- titanium indium nitride (Ti₄InN₂) (Cmcm): ML-r²SCAN plasma energy 2.9 eV
- K(110) in contact with fluorite-type SrF₂(111): ML-r2SCAN+rVV10 with HSE06 band edges n-type Schottky barrier 1.3 eV